Machine-learning estimates for possibly hypothetical materials (not calculations)

When Va(Mg) in Cl2MgO6S2 [P-3, trigonal] is calculated with ML-r2SCAN with HSE06 band edges (remark: further charges may be stable), the acceptor level (0/-) above E_v is 1.75 eV. When Sn vacancy in SrSn2O3 [Pnma] is calculated with ML-r2SCAN with HSE06 band edges (remark: further charges may be stable), the acceptor level (0/-) above E_v is 0.41 eV. We ran ML-HSE06 on H(i) in Se5Sr3Zr [Cmcm, orthorhombic] (remark: further charges may be stable) and found that its acceptor level (0/-) above E_v is 1.35 eV. We ran ML-r2SCAN+rVV10 with HSE06 band edges on S on Mo's site in Mo2SeS3 [Pm] (remark: further charges may be stable) and found that its acceptor level (0/-) above E_v is 0.70 eV. When Mg(Ga) in GaP [F-43m, cubic] is calculated with ML-HSE06 (remark: further charges may be stable), the acceptor level (0/-) above E_v is 0.05 eV. When Li(Sr) in SiSr2 [Pnma, orthorhombic] is calculated with ML-HSE06 (remark: further charges may be stable), the acceptor level (0/-) above E_v is 0.01 eV. We ran ML-HSE06 on Va(O) in Ag2O4W [C2/c, monoclinic] (remark: further charges may be stable) and found that its acceptor level (0/-) above E_v is 2.39 eV. We ran ML-r2SCAN with HSE06 band edges on K vacancy in K2CaSnSe2S2 [C2] (remark: further charges may be stable) and found that its acceptor level (0/-) above E_v is 0.71 eV. We ran ML-r2SCAN+rVV10 with HSE06 band edges on O(Se) in Nb2Se9 [P-1, triclinic] (remark: further charges may be stable) and found that its acceptor level (0/-) above E_v is 0.87 eV. When I(Te) in As2Sr4Te [I-42d, tetragonal] is calculated with ML-r2SCAN with HSE06 band edges (remark: further charges may be stable), the acceptor level (0/-) above E_v is 2.17 eV. When W(Nb) in ordered LiTa0.125Nb0.875O3 [R3, rhombohedral] is calculated with ML-r2SCAN with HSE06 band edges (remark: further charges may be stable), the acceptor level (0/-) above E_v is 4.44 eV. When Va(Se) in ordered AgAlTe0.5Se1.5 [C2, monoclinic] is calculated with ML-DD-RSH-CAM (remark: further charges may be stable), the acceptor level (0/-) above E_v is 2.07 eV. We ran ML-r2SCAN with HSE06 band edges on Li(Mg) in BaF4Mg [Cmc2_1, orthorhombic] (remark: further charges may be stable) and found that its acceptor level (0/-) above E_v is 2.55 eV. When H(O) in C10H20N2O8 [Pc, monoclinic] is calculated with ML-r2SCAN with HSE06 band edges (remark: further charges may be stable), the acceptor level (0/-) above E_v is 4.15 eV. When Cl(O) in Bi15O56ScZr16 [R-3m, rhombohedral] is calculated with ML-HSE06 (remark: further charges may be stable), the acceptor level (0/-) above E_v is 3.46 eV. When Va(H) in BaClHO3Se [Pnma, orthorhombic] is calculated with ML-r2SCAN+rVV10 with HSE06 band edges (remark: further charges may be stable), the acceptor level (0/-) above E_v is 1.87 eV. We ran ML-DD-RSH-CAM on N vacancy in Ga3ScN4 [Cm] (remark: further charges may be stable) and found that its acceptor level (0/-) above E_v is 3.61 eV. We ran ML-r2SCAN with HSE06 band edges on Li(Cd) in Cd2H2O6S [C2/c, monoclinic] (remark: further charges may be stable) and found that its acceptor level (0/-) above E_v is 1.65 eV. When N on O's site in Cu2O [Pn-3m] is calculated with ML-r2SCAN (remark: further charges may be stable), the acceptor level (0/-) above E_v is 0.56 eV. We ran ML-HSE06 on Tb(Ba) in Ba6La6O18SrZr [R-3, rhombohedral] (remark: further charges may be stable; 4f levels left out) and found that its acceptor level (0/-) above E_v is 4.83 eV. When Mg on La's site in La2CuGaSe5 [Cmc21] is calculated with ML-HSE06 (remark: further charges may be stable), the acceptor level (0/-) above E_v is 0.13 eV. We ran ML-r2SCAN with HSE06 band edges on Va(K) in Cd3K6S8Se4Sn3 [P2_1/c, monoclinic] (remark: further charges may be stable) and found that its acceptor level (0/-) above E_v is 0.70 eV. When interstitial H in SrY2S4 [Cmcm] is calculated with ML-HSE06 (remark: further charges may be stable), the acceptor level (0/-) above E_v is 2.30 eV. We ran ML-r2SCAN with HSE06 band edges on Va(Ti) in ordered Sr0.5Ba0.5TiO3 [Cm, monoclinic] (remark: further charges may be stable) and found that its acceptor level (0/-) above E_v is 1.14 eV. When S(F) in F3Y [P6_3/m, hexagonal] is calculated with ML-HSE06 (remark: further charges may be stable), the acceptor level (0/-) above E_v is 5.49 eV. When B on C's site in SiC [P63mc] is calculated with ML-HSE06 (remark: further charges may be stable), the acceptor level (0/-) above E_v is 0.77 eV. We ran ML-HSE06 on Pd(Sr) in O3SeSr [P2_1/m, monoclinic] (remark: further charges may be stable) and found that its acceptor level (0/-) above E_v is 3.23 eV. We ran ML-HSE06 on Va(La) in La2Na3S6Y [C2/m, monoclinic] (remark: further charges may be stable) and found that its acceptor level (0/-) above E_v is 1.11 eV. When N(O) in sodalite-type Al6Ca4O13 is calculated with ML-r2SCAN with HSE06 band edges (remark: further charges may be stable), the acceptor level (0/-) above E_v is 3.41 eV. When Ga(i) in Ca3Ga2P4 [C2/c, monoclinic] is calculated with ML-HSE06 (remark: further charges may be stable), the acceptor level (0/-) above E_v is 1.25 eV. We ran ML-r2SCAN+rVV10 with HSE06 band edges on Va(S) in Ag2LiS3SbSe [P1, triclinic] (remark: further charges may be stable) and found that its acceptor level (0/-) above E_v is 1.46 eV. When Li(Zn) in Ca5O6Zn [C2/m, monoclinic] is calculated with ML-r2SCAN with HSE06 band edges (remark: further charges may be stable), the acceptor level (0/-) above E_v is 0.78 eV.